Estimates from a network trained on simulations for real and hypothetical materials (not first-principles results).

Task: estimate the ML-DFT (r2SCAN) result for La<sub>2</sub>P<sub>7</sub>Pd<sub>12</sub> (P-3, #147).
Answer: bulk modulus K 149 GPa

Task: estimate the ML-DFT (r2SCAN) result for B<sub>2</sub>GaW<sub>2</sub>(0 0 1) (Pmmn, #59).
Answer: surface energy γ 1.5 J/m^2

Q: What does ML-DFT (r2SCAN) give for a dilute Ga impurity in aluminium?
A: The heat of solution with respect to the pure elemental solute is 0.3 eV.

Q: What does ML-DFT (r2SCAN) give for RhS<sub>2</sub>Yb (P4/nmm, #129)?
A: The heat of formation is -1.4 eV atom⁻¹.

Q: What does ML-DFT (r2SCAN) give for C<sub>4</sub>MnTi<sub>8</sub> (I4/m, #87)?
A: The resistivity ρ at 300 K is 71 uOhm cm.

Q: What does ML-r2SCAN+rVV10 with HSE06 band edges give for Ba<sub>2</sub>ZnN<sub>2</sub>(101) with a HfGeO<sub>4</sub>(001) overlayer?
A: The valence band offset of HfGeO<sub>4</sub> with respect to Ba<sub>2</sub>ZnN<sub>2</sub> is -4.9 eV.

Q: What does ML-r2SCAN+rVV10 give for two-layer Nb<sub>2</sub>CuSe<sub>4</sub> (remark: this method failed a lab check)?
A: The interfacial work of separation is 0.40 J/m^2.

Q: What does ML-r2SCAN+rVV10 give for scandium sesquitelluride (R-3m, #166)?
A: The mean κ<sub>lat</sub> at 300 K with no phonon–isotope scattering (r2SCAN phonon BTE) is 5 W/(m·K).

Task: estimate the ML model of a learned potential result for a-Al<sub>0.57</sub>Te<sub>0.43</sub>O<sub>x</sub>N<sub>y</sub> (N/(N+O) = 0.2).
Answer: ρ<sub>mass</sub> 4.0 g/cm3

Q: What does ML-DFT (r2SCAN) give for BaCo2As7S17 (Pnnm) (remark: without LO-TO splitting)?
A: The ω<sub>max</sub>(Γ) is 423 cm^-1.

Task: estimate the ML-DFT (r2SCAN) result for Hg<sub>4</sub>Sr<sub>3</sub>Ti<sub>2</sub>(1 1 1) (Fm-3m, #225).
Answer: E<sub>vac</sub> − E<sub>F</sub> 2.7 eV

Task: estimate the ML-DFT (r2SCAN) result for AuBa on amorphous Al2O3 (remark: a learned potential made the glass).
Answer: unrelaxed work of adhesion 1.7 J/m^2

Q: What does an ML model of a learned potential give for amorphous Se50Sr50 oxide?
A: The ρ<sub>mass</sub> is 4.1 g/cm3.

Q: What does ML-DFT (r2SCAN) give for a dilute Sr impurity in copper?
A: The heat of solution with respect to the pure elemental solute is 3.0 eV.

Task: estimate the ML-r2SCAN+rVV10 result for Ga(010) on La<sub>2</sub>SiO<sub>5</sub>(−101) (remark: this method failed a lab check).
Answer: ideal work of separation (W<sub>sep</sub>) 0.8 J/m^2

Q: What does ML-r2SCAN+rVV10 give for C<sub>11</sub>H<sub>15</sub>IN<sub>2</sub>O<sub>2</sub> (P2<sub>1</sub>/m, #11)?
A: The CBM effective mass is 6 mₑ.

Task: estimate the ML-DFT (r2SCAN) result for Al<sub>2</sub>Cr<sub>3</sub>CuS<sub>8</sub>(11-20) (R3m, #160).
Answer: surface energy γ 0.9 J/m^2

Q: What does ML-DFT (r2SCAN) give for amorphous B<sub>15</sub>Fe<sub>75</sub>Zr<sub>10</sub> alloy (remark: a learned potential made the glass)?
A: The ΔE<sub>f</sub> is 0.0 eV atom⁻¹.

Q: What does ML-DFT (r2SCAN) give for the (101) surface of Ba2Pt5Sn3 (Ibam)?
A: The surface energy γ is 0.7 J/m^2.

Q: What does ML-r2SCAN+rVV10 give for Br<sub>10</sub>CaLi<sub>4</sub>Sn (Amm2, #38)?
A: The modulus of elasticity in shear is 11 GPa.

Q: What does ML-r2SCAN+rVV10 give for a-Nb<sub>0.85</sub>Sc<sub>0.15</sub>O<sub>2.35</sub> (remark: a learned potential made the glass)?
A: The Young modulus is 73 GPa.

Task: estimate the ML-hybrid DFT (HSE06) result for Al<sub>2</sub>MgSe<sub>4</sub> (I-42d, #122).
Answer: estimated energy gap 3.4 eV

Task: estimate the ML-DFT (r2SCAN) result for a dilute La impurity in platinum.
Answer: heat of solution with respect to the pure elemental solute -2.5 eV

Task: estimate the ML-DFT (r2SCAN) result for Au<sub>2</sub>MgO<sub>4</sub> (I4<sub>1</sub>/a, #88) (remark: without LO-TO splitting).
Answer: ω<sub>max</sub>(Γ) 646 cm^-1